{"formula": "Cs3Mo2O8", "sg": "P1", "case": "Mn on Mo's site, in the growth that favours it most", "xc": "ML-r2SCAN with HSE06 band edges", "remark": "further charges may be stable", "formation energy with Fermi level in mid gap [eV]": 2.17}
{"formula": "Cd2 Se3 Zn1", "sg": "Cc, no. 9", "case": "Cd-on-Zn antisite defect, at the chemical potential limit most favorable to the defect", "xc": "ML-r2SCAN+rVV10 with HSE06 band edges", "remark": "further charges may be stable", "formation energy with Fermi level in mid gap [eV]": 0.01}
{"formula": "K1 S4 Si1 Y1", "sg": "P2₁, no. 4", "case": "P-on-S substitution", "xc": "an ML model of the study of a defect (r2SCAN+rVV10, against HSE06's band edges)", "remark": "further charges may be stable", "defect's formation energy in mid-gap, under the growth that favours it [eV]": 1.47}
{"formula": "Be2 Mg1 S3", "sg": "Cc, no. 9", "case": "Br-on-S substitution", "xc": "an ML model of the study of a defect (r2SCAN, against HSE06's band edges, with one trapped carrier's self-interaction removed)", "remark": "further charges may be stable", "defect's formation energy in mid-gap, under the growth that favours it [eV]": 0.34}
{"formula": "ordered In₀.₇₅Ga₀.₂₅Sb", "sg": "C2/c, no. 15", "case": "Sb vacancy, at the chemical potential limit most favorable to the defect", "xc": "ML-r2SCAN+rVV10 with HSE06 band edges", "remark": "further charges may be stable", "formation energy with Fermi level in mid gap [eV]": 1.97}
{"formula": "Ag2 Cd1 Ge1 S1 Se3", "sg": "Cm, no. 8", "case": "S vacancy, at the chemical potential limit most favorable to the defect", "xc": "ML-r2SCAN+rVV10 with HSE06 band edges", "remark": "further charges may be stable", "formation energy with Fermi level in mid gap [eV]": 1.44}
{"formula": "Be1 Cd3 Te4", "sg": "P4̄3m, no. 215", "case": "Te-on-Cd antisite defect, at the chemical potential limit most favorable to the defect", "xc": "ML-r2SCAN+rVV10 with HSE06 band edges", "remark": "further charges may be stable", "formation energy with Fermi level in mid gap [eV]": 1.41}
{"formula": "ordered In₀.₅Al₀.₅P", "sg": "P4̄m2, no. 115", "case": "Cl at an interstitial site", "xc": "an ML model of the study of a defect (r2SCAN, against HSE06's band edges)", "remark": "further charges may be stable", "defect's formation energy in mid-gap, under the growth that favours it [eV]": 3.37}
{"formula": "ScPtSb", "sg": "F-43m", "case": "interstitial Li", "xc": "an ML model of the study of a defect (r2SCAN+rVV10, against HSE06's band edges)", "remark": "further charges may be stable", "defect's formation energy in mid-gap, under the growth that favours it [eV]": 1.26}
{"formula": "ordered ZnSiSb₀.₅As₁.₅", "sg": "C2, no. 5", "case": "Fe-on-Zn substitution, at the chemical potential limit most favorable to the defect", "xc": "ML-r2SCAN with HSE06 band edges", "remark": "further charges may be stable", "formation energy with Fermi level in mid gap [eV]": 1.38}
{"formula": "F13 K1 Sb4", "sg": "I4̄, no. 82", "case": "Zn-on-Sb substitution, at the chemical potential limit most favorable to the defect", "xc": "ML-r2SCAN with HSE06 band edges", "remark": "further charges may be stable", "formation energy with Fermi level in mid gap [eV]": 0.66}
{"formula": "Cd1 Cu2 Se4 Si1", "sg": "I4̄2m, no. 121", "case": "H at an interstitial site", "xc": "an ML model of the study of a defect (r2SCAN, against HSE06's band edges)", "remark": "further charges may be stable", "defect's formation energy in mid-gap, under the growth that favours it [eV]": 1.80}